Machine-learning estimates, not calculations

Task: estimate the surrogate r2SCAN+rVV10 result for a Hf(0001)/TiO2-ended BaTiO3(001) stack (remark: this method failed a lab check: a work of adhesion's change between two substrates).
Answer: ideal work of separation 3.3 J m⁻²

Task: estimate the surrogate r2SCAN+rVV10 result for a film of TiN(100) on AgGaS2(101) (remark: this method failed a lab check: work of separation).
Answer: ideal work of separation 0.92 J m⁻²